Calculated results with some random noise added

Q: What does approximate hybrid DFT (HSE06) give for a complex of a vacant Si site and P incorporated on the Si sublattice in β-N4Si3 (remark: the host may rearrange around P_Si–v_Si(-1); P_Si–v_Si can rearrange into a lower defect; v_Si can rearrange into a lower defect)?
A: The binding energy of the complex ((P_Si-Va_Si) (q = -1) from P_Si (q = +1) + Va_Si (q = -2), isolated defects minus complex) is 1.82 eV.

Task: estimate the approximate hybrid DFT (HSE06) result for a complex of B incorporated on the Si sublattice and B incorporated on the Si sublattice in zinc-blende GeSi (F-43m) (atomically ordered alloy) (remark: B_Si–B_Si(-2) can rearrange into a lower defect; B_Si(-1) can rearrange into a lower defect).
Answer: binding energy of the complex (neutral pair from neutral constituents, isolated defects minus complex) -0.14 eV

Task: estimate the approximate hybrid DFT (HSE06) result for a complex of N incorporated on the O sublattice and Hf incorporated on the Al sublattice in alpha-Al2O3.
Answer: binding energy of the complex ((Hf_Al-N_O) (q = 0) from Hf_Al (q = +1) + N_O (q = -1), isolated defects minus complex) 1.21 eV

Q: What does approximate hybrid DFT (HSE06) give for a complex of a vacant Sr site and Al incorporated on the Ti sublattice in tetragonal O3SrTi (I4/mcm) (remark: sensitive to the host's soft mode; the perfect host can distort, which the reference lacks; the host may rearrange around Al_Ti–v_Sr(0); the host may rearrange around v_Sr(0))?
A: The binding energy of the complex (Fermi level at the host's own trapped hole's level, isolated defects minus complex) is 0.29 eV.

Q: What does approximate hybrid DFT (HSE06) give for C on B's site next to Si on B's site in h-BN (P63/mmc)?
A: The binding energy of the complex ((C_B-Si_B) (q = -1) from C_B (q = 0) + Si_B (q = -1), isolated defects minus complex) is -0.1 eV.

Q: What does approximate hybrid DFT (HSE06) give for a complex of an interstitial Cu atom and Zr incorporated on the Hf sublattice in baddeleyite-type HfO2?
A: The binding energy of the complex ((Zr_Hf-Cu_i) (q = -1) from Zr_Hf (q = 0) + Cu_i (q = -1), isolated defects minus complex) is 0.03 eV.

Q: What does approximate hybrid DFT (HSE06) give for a complex of a vacant O site and F incorporated on the O sublattice in rock-salt MgO?
A: The binding energy of the complex ((F_O-Va_O) (q = +1) from F_O (q = +1) + Va_O (q = 0), isolated defects minus complex) is 0.1 eV.

Q: What does approximate hybrid DFT (HSE06) give for a vacancy of W next to a vacancy of W in 2H-WS2 (P63/mmc)?
A: The binding energy of the complex (p-type limit, EF = Ev, isolated defects minus complex) is 2.48 eV.

Task: estimate the approximate hybrid DFT (HSE06) result for a complex of an interstitial H atom and C incorporated on the Ga sublattice in alpha-GaN.
Answer: binding energy of the complex ((C_Ga-H_i) (q = +2) from C_Ga (q = +1) + H_i (q = +1), isolated defects minus complex) 1.63 eV

Q: What does approximate hybrid DFT (HSE06) give for a complex of an interstitial H atom and an interstitial H atom in 2H-MoS2 (P6_3/mmc)?
A: The binding energy of the complex (neutral pair from neutral constituents, isolated defects minus complex) is 2.51 eV.

Q: What does approximate hybrid DFT (HSE06) give for a complex of Si incorporated on the Ga sublattice and S incorporated on the O sublattice in β-Ga2O3 (C2/m)?
A: The binding energy of the complex (neutral pair from neutral constituents, isolated defects minus complex) is -0.79 eV.

Task: estimate the approximate hybrid DFT (HSE06) result for B on Ga's site next to Mg on Ga's site in zinc-blende GaAs (F-43m).
Answer: binding energy of the complex ((B_Ga-Mg_Ga) (q = -1) from B_Ga (q = 0) + Mg_Ga (q = -1), isolated defects minus complex) 0.3 eV

Task: estimate the approximate hybrid DFT (HSE06) result for a complex of an interstitial H atom and Y incorporated on the La sublattice in hexagonal La2O3.
Answer: binding energy of the complex (neutral pair from neutral constituents, isolated defects minus complex) -0.3 eV

Task: estimate the approximate hybrid DFT (HSE06) result for a complex of an interstitial H atom and As incorporated on the Si sublattice in α-quartz O2Si (P3_221).
Answer: binding energy of the complex ((As_Si-H_i) (q = -2) from As_Si (q = -1) + H_i (q = -1), isolated defects minus complex) -0.01 eV

Q: What does approximate hybrid DFT (HSE06) give for a complex of an interstitial H atom and Mg incorporated on the Hf sublattice in HfO4Zr (Pc) (atomically ordered alloy) (remark: the host may rearrange around Mg_Hf(0))?
A: The binding energy of the complex (neutral pair from neutral constituents, isolated defects minus complex) is 5.23 eV.

Task: estimate the approximate hybrid DFT (HSE06) result for a complex of P incorporated on the Si sublattice and N incorporated on the O sublattice in zircon-type O4SiZr.
Answer: binding energy of the complex ((N_O-P_Si) (q = -2) from N_O (q = -1) + P_Si (q = -1), isolated defects minus complex) 0.14 eV